What's the ML-estimated bandgap of Ag₂In₂Ge₀.₇Sn₀.₃Se₆? It's 1.23 eV.
What's the ML-estimated microhardness of Ta₀.₈₇Hf₀.₁₃C? It's 1836 HV.
What's the ML-estimated highest phonon frequency of Ta₀.₈Nb₀.₂C? It's 688 cm^-1.
What's the ML-estimated refractive index n of Ca₃Er₂Bi₄O₁₂? It's 2.1.
What's the ML-estimated bandgap of KTl2WF6? It's 1.39 eV.
What's the ML-estimated Young's modulus E of Ta0.44Fe0.56? It's 230 GPa.
What's the ML-estimated bandgap of BiSb0.4In0.6YO4Cl? It's 2.90 eV.
What's the ML-estimated Young's modulus E of Li₁₀Co₆Sb₁₃? It's 54 GPa.
What's the ML-estimated volume per atom of KNaY₂F₈ [Cmcm]? It's 13.6 Å³.
What's the ML-estimated enthalpy of formation of AlPt₅? It's -0.42 eV/atom.
What's the ML-estimated bandgap of Cl₃O₄? It's 3.40 eV.
What's the ML-estimated bandgap of I0.99AgBr0.01? It's 2.88 eV.